Predictions of a model fitted to DFT (not first-principles results):

PbS2 in C2/c, (11-1) surface
functional: ML-DFT-r2SCAN
valence band maximum below the vacuum level: 5.21 eV

MgZn7O8 in P3m1
functional: ML-DFT-r2SCAN
hole effective mass: 2.27 m0

Cu<sub>2</sub>ZnGeTe<sub>3</sub>S in #8, substitutional Al impurity at the Ge site
functional: ML-DFT-HSE06
remark: further charges may be stable
(0/−1) acceptor level above the valence band: 0.04 eV

Ag-In-Sn compound Ag<sub>3</sub>InSn in #166, (0001) surface
functional: ML-DFT-r2SCAN
surface energy σ: 0.55 J/m²

Cr-Al compound Cr<sub>6</sub>Al<sub>11</sub> in #57
functional: ML-r2SCAN+U+rVV10
shear modulus: 81 GPa

CaSiN2 in Pbca, S on N's site, in the growth that favours it most
functional: ML-r2SCAN with HSE06 band edges
remark: further charges may be stable
defect formation enthalpy with the Fermi energy at midgap: 2.87 eV

LiSbPdS<sub>4</sub> in #15
functional: ML-DFT-r2SCAN
electronic part of the relative permittivity (ε<sub>el</sub>): 8.3

β-Ga2O3/β-Al0.25Ga1.75O3 on β-Al0.5In0.5GaO3(010)
functional: an ML model of a dielectric-dependent hybrid+SOC
remark: this method failed a lab check
conduction band offset E<sub>c</sub>(β-Al<sub>0.25</sub>Ga<sub>1.75</sub>O<sub>3</sub>) − E<sub>c</sub>(β-Ga<sub>2</sub>O<sub>3</sub>): 0.22 eV

Fe2CoCu3Pd6 in Pmma
functional: ML-DFT-r2SCAN
shear modulus: 63 GPa

yttrium lutetium oxide (YLuO<sub>3</sub>) in #62, (0 0 1) surface, from the bulk band edges
functional: ML-DFT-r2SCAN
valence band maximum below the vacuum level: 5.47 eV

CaO2 in P63/mmc
functional: ML-DFT-r2SCAN
E<sub>f</sub>: -1.98 eV per atom

Pr3IrO7 in Cmcm
functional: ML-DFT-r2SCAN
bulk elastic modulus: 141 GPa